Machine-learning estimates, not calculations

ML-r²SCAN+rVV10 predicts that an YbHg(110)/ThNi₂(0001) stack has an interfacial work of separation of 2.88 J m-2.
ML-r²SCAN+rVV10 gives an InTe(100)/Na₃OCl(100) stack (remark: this method failed a lab check: work of separation) an interfacial work of separation of 1.28 J m-2.
ML-r²SCAN+rVV10 predicts that Fm-3m Pt(111) on I-43m Li3NbO4(110) (remark: this method failed a lab check: work of separation) has an interfacial work of separation of 0.98 J m-2.
ML-r²SCAN+rVV10 gives P4/mmm PdHg(101) on Pnma Mg2SiO4(100) (remark: this method failed a lab check: work of separation) an interfacial work of separation of 0.89 J m-2.
ML-r²SCAN+rVV10 predicts that a hexagonal NbN(101̄1)/LaMg₂(111) stack has an interfacial work of separation of 2.54 J m-2.
ML-r²SCAN+rVV10 gives a TiSi₂(111) [Fddd]/Er(101̄0) stack an interfacial work of separation of 3.15 J m-2.
ML-r²SCAN+rVV10 gives Sn(100) in contact with Ta-terminated TaN(101̄1) (tungsten carbide type) (remark: this method has passed no lab check, and failed one on pairs that react) an interfacial work of separation of 2.99 J m-2.
ML-r²SCAN+rVV10 gives a Ni₃Sn₄(001)/Ti₈C₅(011̄2) stack an interfacial work of separation of 2.39 J m-2.
ML-r²SCAN+rVV10 predicts that a TaN(101̄0) [P6̄m2]/SnF₃(100) stack (remark: this method failed a lab check: work of separation) has an interfacial work of separation of 0.82 J m-2.
ML-r²SCAN+rVV10 predicts that a NaTmS₂(101̄4)/ThOS(001) stack has an interfacial work of separation of 1 J m-2.
ML-r²SCAN+rVV10 predicts that a VNi₃(112)/FeRh(110) stack has an interfacial work of separation of 4.64 J m-2.
ML-r²SCAN+rVV10 gives Al(001) in contact with wolframite-structured InTaO₄(010) (remark: this method failed a lab check: a work of adhesion's change between two substrates) an interfacial work of separation of 1.68 J m-2.